Formula; Symmetry; System; Functional; Remark; Result
Hf9Nb3Fe3SiRh16; Cmc21; -; ML-r²SCAN; -; ħω_p 2.21 eV
GaAs0.6875P0.1875Sb0.125–Al0.1875Ga0.8125As0.875P0.125 heterointerface, (001) orientation, at the in-plane lattice constant of GaAs; -; -; ML-HSE06 + SOC; this method failed a lab check; valence band offset of GaAs0.6875P0.1875Sb0.125 with respect to Al0.1875Ga0.8125As0.875P0.125 0.28 eV
GeIr2O7; C2221; (111) surface; ML-r²SCAN; -; γ_surf 1.39 J/m²
ZrZn2 on diamond(110); -; -; ML-r2SCAN with HSE06 band edges; this method failed a lab check; electron Schottky barrier 4.23 eV
3C-SiC(110)–NbCr2 interface; -; -; ML-r²SCAN; -; interfacial energy σ 1.98 J/m²
GaAsSb (Sb fraction 0.6875)–AlAsSb (Sb fraction 0.75) heterointerface, (001) orientation, at the in-plane lattice constant of InAs0.3125Sb0.6875; -; -; ML-HSE06 + SOC; this method failed a lab check; valence band offset of GaAs0.3125Sb0.6875 with respect to AlAs0.25Sb0.75 0.45 eV
rhombohedral Al4V2O11; R32; -; ML-r2SCAN and HSE06; -; high-frequency dielectric constant 3.24
YTmBi2O6; Pnma; Pd on O's site, in the growth that favours it most; ML-r2SCAN with HSE06 band edges; further charges may be stable; defect formation energy with E_F halfway between the VBM and CBM 3.66 eV
LaRh2P2; P4/nmm; -; ML-r²SCAN; -; bulk resistivity at room temperature 59 uOhm cm
amorphous (SiO2)0.625(P2O5)0.136(MgO)0.239; -; -; ML-r2SCAN+rVV10; a learned potential made the glass; energy of formation ΔE_f -2.83 eV/atom
orthorhombic Cu2NiTe3; Imm2; -; ML-HSE06; -; predicted bandgap 0.00 eV
Ca2ScF7; P21/c; -; ML-r²SCAN; -; formation energy per atom -3.92 eV/atom